Q: What does ML-r²SCAN and r²SCAN+rVV10 give for orthorhombic Tl$_3$SnCl$_5$ [No. 62]?
A: The electronic permittivity is 4.60.

Q: What does ML-r2SCAN give for orthorhombic ZnBeSe$_2$ [No. 31]?
A: The electronic permittivity is 6.00.

Q: What does ML-r2SCAN give for ScMgGaTe4 [I222]?
A: The electronic permittivity by r2SCAN is 8.6.

Task: estimate the ML-r2SCAN result for CsKCrH2SeO8 [P21/c].
Answer: electronic permittivity 2.61

Q: What does ML-r²SCAN+U give for orthorhombic TiSn$_2$MoO$_8$ [No. 71]?
A: The electronic permittivity is 5.45.

Task: estimate the ML-HSE06 result for CaAgF6 [P-1].
Answer: electronic permittivity 3.43

Q: What does ML-r2SCAN give for rhombohedral CsFe$_4$Te$_4$ [No. 146]?
A: The electronic permittivity is 11.2.

Task: estimate the ML-r2SCAN result for orthorhombic Fr$_3$LiB$_4$Se$_6$S$_2$ [No. 19].
Answer: electronic permittivity 3.72

Task: estimate the ML-r2SCAN result for triclinic SrS$_2$O$_7$ [No. 2].
Answer: electronic permittivity 2.16

Q: What does ML-r²SCAN and r²SCAN+rVV10 give for C6H6CaCl2N2O [Pc]?
A: The electronic permittivity is 2.74.

Task: estimate the ML-r2SCAN result for TbInO3 [P63cm].
Answer: electronic permittivity 4.10

Task: estimate the ML-r²SCANh result for orthorhombic K$_3$Nb$_4$CO$_{12}$ [No. 52].
Answer: electronic permittivity 4.29

Q: What does ML-r2SCAN give for Ba2ZnS3 [Cmcm]?
A: The electronic permittivity by r2SCAN is 4.96.

Task: estimate the ML-HSE06 result for hexagonal Nd$_3$AgSiS$_7$ [No. 173].
Answer: electronic permittivity 6.43

Task: estimate the ML-r2SCAN result for orthorhombic Li$_2$MnBr$_4$ [No. 65].
Answer: electronic permittivity by r2SCAN 3.40

Task: estimate the ML-r²SCAN+U and HSE06 result for suzukiite (BaVSi$_2$O$_7$).
Answer: electronic permittivity 2.97

Task: estimate the ML-r²SCAN+U and HSE06 result for Li5MnGa2CoF14 [P21/m].
Answer: electronic permittivity 2.15

Q: What does ML-r2SCAN give for orthorhombic Ni$_2$Mg(CO$_3$)$_3$ [No. 19]?
A: The electronic permittivity by r2SCAN is 3.18.

Q: What does ML-r²SCAN and r²SCAN+rVV10 give for orthorhombic K$_2$S [No. 62]?
A: The electronic permittivity is 3.19.

Task: estimate the ML-r2SCAN result for monoclinic CaY$_2$Te$_4$ [No. 10].
Answer: electronic permittivity by r2SCAN 7.19

Task: estimate the ML-r2SCAN result for rhombohedral AlF$_3$ [No. 160].
Answer: electronic permittivity by r2SCAN 1.86

Q: What does ML-r2SCAN give for hexagonal Ga$_5$CuAg$_4$S$_{10}$ [No. 189]?
A: The electronic permittivity by r2SCAN is 6.53.

Task: estimate the ML-HSE06 result for monoclinic Tl$_4$Te$_3$Se$_3$ [No. 3].
Answer: electronic permittivity 14.1

Q: What does ML-r2SCAN give for orthorhombic Li$_2$Tl$_2$GeS$_4$ [No. 21]?
A: The electronic permittivity by r2SCAN is 5.92.

Task: estimate the ML-r2SCAN result for BaSrSeO [R-3m].
Answer: electronic permittivity by r2SCAN 4.37

Task: estimate the ML-HSE06 result for monoclinic ScCrO$_4$F [No. 12].
Answer: electronic permittivity 3.39

Task: estimate the ML-r2SCAN result for ZnTeO4 [Pbcn].
Answer: electronic permittivity 4.25

Task: estimate the ML-r²SCANh result for monoclinic TiAl$_5$BO$_{11}$ [No. 7].
Answer: electronic permittivity 3.43

Task: estimate the ML-r2SCAN result for triclinic Sr$_{16}$Sn$_7$PbO$_{32}$ [No. 1].
Answer: electronic permittivity by r2SCAN 3.71

Q: What does ML-HSE06 give for Cs6Na4Zn5Ge5O20 [P2/m]?
A: The electronic permittivity is 2.85.

Task: estimate the ML-r2SCAN result for triclinic LiAs$_2$H$_6$Ir$_2$Pb [No. 1].
Answer: electronic permittivity 9.8

Q: What does ML-HSE06 give for orthorhombic Na$_{20}$SiAg$_4$Ge$_7$S$_{28}$ [No. 62]?
A: The electronic permittivity is 4.04.